Estimates for ideal, clean interfaces

Q: What does estimated r²SCAN+rVV10 give for hexagonal Zr (10-11) grown on orthorhombic BiTaO4 (100) (remark: this method failed a lab check: work of separation)?
A: The work of separation is 3.6 J/m2.